Machine-learning estimates, not calculations

wurtzite GaN in P63mc, Y on Ga's site next to a vacancy of N by ML-estimated HSE06 (remark: shallow levels aren't counted) => (0/-1) CTL above the VBM 3.1 eV
theta-alumina, ($\mathrm{Hf_{Al}}$ + $\mathrm{As_{Al}}$) complex by ML-estimated HSE06 (remark: shallow levels aren't counted) => (+1/-1) CTL above the VBM 5.1 eV
hexagonal boron nitride, ($\mathrm{Li_{i}}$ + $\mathrm{Cu_{i}}$) complex by estimated HSE06 (remark: shallow levels aren't counted) => (+2/+1) CTL above the VBM 2.83 eV
4H-silicon carbide, ($\mathrm{Sb_{C}}$ + $\mathrm{Au_{Si}}$) complex by ML-HSE06 (remark: shallow levels aren't counted) => (0/-1) CTL above the VBM 1.69 eV
anatase titanium dioxide, ($\mathrm{Cu_{i}}$ + $\mathrm{Co_{i}}$) complex by estimated HSE06 (remark: shallow levels aren't counted) => (+5/+4) CTL above the VBM 1.27 eV
tetragonal germanium dioxide, ($\mathrm{S_{O}}$ + $\mathrm{B_{Ge}}$) complex by ML-HSE06 (remark: shallow levels aren't counted) => (+5/+3) CTL above the VBM 0.49 eV
Cu2O in Pn-3m, C on O's site next to Si on Cu's site by ML-HSE06 (remark: shallow levels aren't counted) => (0/-1) CTL above the VBM 1.41 eV
rhombohedral perovskite lanthanum aluminate, ($\mathrm{P_{Al}}$ + $\mathrm{Lu_{La}}$) complex by ML-predicted HSE06 (remark: shallow levels aren't counted) => (+2/0) CTL above the VBM 4.41 eV
2H-tungsten diselenide, ($\mathrm{V_{W}}$ + $\mathrm{Ti_{W}}$) complex by ML-HSE06 (remark: shallow levels aren't counted) => (-2/-3) CTL above the VBM 1.34 eV
β-silicon nitride in #176, ($\mathrm{In_{Si}}$ + $\mathrm{Ge_{Si}}$) complex by estimated HSE06 (remark: shallow levels aren't counted) => (0/-1) CTL above the VBM 0.51 eV
monoclinic ZrO2 in P21/c, Ba on Zr's site next to Be on Zr's site by ML-HSE06 (remark: shallow levels aren't counted) => (-2/-4) CTL above the VBM 2.57 eV
monoclinic hafnium oxide, ($\mathrm{Y_{Hf}}$ + $\mathrm{Li_{Hf}}$) complex by estimated HSE06 (remark: shallow levels aren't counted) => (+1/0) CTL above the VBM 0.49 eV
C in Fd-3m, F on C's site next to interstitial Cl by ML-predicted HSE06 (remark: shallow levels aren't counted) => (-1/-2) CTL above the VBM 4.88 eV
beta-gallium oxide in #12, ($\mathrm{Ni_{i}}$ + $\mathrm{N_{O}}$) complex by ML-predicted HSE06 (remark: shallow levels aren't counted) => (+1/0) CTL above the VBM 3.03 eV
diamond cubic Si in Fd-3m, In on Si's site next to interstitial N by estimated HSE06 (remark: shallow levels aren't counted) => (0/-1) CTL above the VBM 1.12 eV
alpha-quartz silica in #154, ($\mathrm{Cu_{Si}}$ + $\mathrm{Br_{O}}$) complex by ML-HSE06 (remark: shallow levels aren't counted) => (+1/0) CTL above the VBM 0.87 eV
zinc-blende GaP in F-43m, Be on Ga's site next to O on P's site by estimated HSE06 (remark: shallow levels aren't counted) => (0/-2) CTL above the VBM 1.87 eV
ZrSiO4 in I41/amd, Al on Si's site next to Re on Si's site by ML-HSE06 (remark: shallow levels aren't counted) => (0/-1) CTL above the VBM 4.57 eV
CuAu-I ordered InGaAs$_{2}$, ($\mathrm{V_{Ga}}$ + $\mathrm{Mg_{Ga}}$) complex, modeled as an ordered alloy by estimated HSE06 (remark: shallow levels aren't counted) => (-1/-2) CTL above the VBM 0.24 eV
HfSiO4 in I41/amd, Mg on Hf's site next to O on Si's site by ML-predicted HSE06 (remark: shallow levels aren't counted) => (0/-1) CTL above the VBM 2.06 eV
bixbyite indium oxide in #206, ($\mathrm{Mo_{In}}$ + $\mathrm{Mo_{In}}$) complex by estimated HSE06 (remark: shallow levels aren't counted) => (+5/+4) CTL above the VBM 0.84 eV
cubic Sc2O3 in Ia-3, Ca on Sc's site next to a vacancy of O by estimated HSE06 (remark: shallow levels aren't counted) => (+1/0) CTL above the VBM 3.81 eV
InGaZnO4 in P2/m, Na on Zn's site next to a vacancy of Ga, an ordered alloy by surrogate HSE06 (remark: shallow levels aren't counted) => (0/-1) CTL above the VBM 1.13 eV
zinc-blende indium phosphide in #216, ($\mathrm{Si_{In}}$ + $\mathrm{Ga_{P}}$) complex by surrogate HSE06 (remark: shallow levels aren't counted) => (+2/+1) CTL above the VBM 0.16 eV